ML estimates for real and hypothetical materials (not simulated directly).

Compound; Space group; Functional; Remark; Result
CaF2(111) (Fm-3m)/KNdS2(0001) (R-3m); -; ML-r2SCAN+rVV10; this method failed a lab check; work of separation 0.19 J m-2
UCe2Cs3S6; C2/m, No. 12; ML-r2SCAN+rVV10; -; shear modulus G 23.1 GPa
LaTa3O9; C2/m; ML-r2SCAN and r2SCAN+rVV10; -; static k value 57.0
amorphous SiO2–HfO2 dielectric stack incorporating a layer of Ag–Yb–O with cation fractions of 50% Ag and 50% Yb; -; ML-r2SCAN; "a learned potential made the glass; this method failed a lab check; the HfO2 is largely crystalline"; Vth shift -0.792 V
amorphous Al72P11Ca10Bi7 oxide; -; ML-r2SCAN with HSE06's shift; "a learned potential made the glass; this method failed a lab check"; predicted band gap energy by the Tauc method 5.04 eV
WSSe monolayer (Se side down) on a Tl(10-10) electrode; -; ML-r2SCAN+rVV10 with HSE06 band edges; this method failed a lab check; Schottky barrier height for electrons 0.59 eV
InRh5Ti4; P4/mmm, No. 123; ML-r2SCAN; -; plasma energy 3.86 eV
C12H18N4; P21/c, No. 14; ML-r2SCAN+rVV10; -; hole effective mass 5.8 m0
CaF2(111) (Fm-3m)/Sr3As4(010) (Fdd2) heterointerface; -; ML-r2SCAN+rVV10 with HSE06 band edges; -; valence band offset (CaF2 relative to Sr3As4) -6.28 eV
Al2VGeO6; Pnma; ML-r2SCAN+U; -; bulk modulus B 192 GPa
InP–In0.25Al0.75As0.75Sb0.25 heterointerface grown on InP(001); -; ML-HSE06 + SOC; this method failed a lab check; valence band offset (InP relative to In0.25Al0.75As0.75Sb0.25) -0.39 eV
ZrNCl monolayer on a ZrC(100) electrode; -; ML-r2SCAN+rVV10 with HSE06 band edges; this method failed a lab check; Schottky barrier height for electrons 0.05 eV